Formula, Symmetry, System, Method, Work function [eV]
V2P, Pnma, (201) surface, ML-r2SCAN meta-GGA, 4.31